Estimates for ideal, clean interfaces

Formula, Functional, Remark, Result
W(111) (Pm-3n)/trigonal SrMg2Sb2(0001), surrogate r2SCAN+rVV10, this method failed a lab check: work of separation, work of separation (WoS) 2.61 J m-2
Fm-3m TiN(100) on Fm-3m Fe3Al(100), surrogate r2SCAN+rVV10, -, work of separation (WoS) 4.1 J m-2
P42/mnm SnO2(110) on P213 RuSi(100), surrogate r2SCAN+rVV10, -, work of separation (WoS) 1.91 J m-2
P63/m Ti3Se4(10-10) on P63/mmc Re(0001), surrogate r2SCAN+rVV10, -, work of separation (WoS) 1.98 J m-2
hexagonal Ho(10-10)/tetragonal SrBr2(110), surrogate r2SCAN+rVV10, this method failed a lab check: work of separation, work of separation (WoS) 1.03 J m-2
P63/mmc Ti(10-11) on Pm-3m TiRu(100), surrogate r2SCAN+rVV10, -, work of separation (WoS) 5.76 J m-2
Fe(110)/Li2SiO3(100), surrogate r2SCAN+rVV10, this method failed a lab check: a work of adhesion's change between two substrates, interfacial cleavage energy 0.73 J m-2
cubic NiMnSb(100)/cubic KCl(100), surrogate r2SCAN+rVV10, this method failed a lab check: work of separation, work of separation (WoS) 0.46 J m-2
Fd-3m Ti2C(110) on Pm-3m RuAl(110), surrogate r2SCAN+rVV10, -, work of separation (WoS) 4.18 J m-2
Im-3m Ta(110) on R3c BiAlO3(11-20), surrogate r2SCAN+rVV10, this method failed a lab check: work of separation, work of separation (WoS) 3.63 J m-2
hexagonal MoC(10-10)/cubic ScNi2(111), surrogate r2SCAN+rVV10, -, work of separation (WoS) 4.68 J m-2
Fm-3m Fe3Si(111) on P63/mmc Cr2AlC(0001), surrogate r2SCAN+rVV10, -, work of separation (WoS) 4.89 J m-2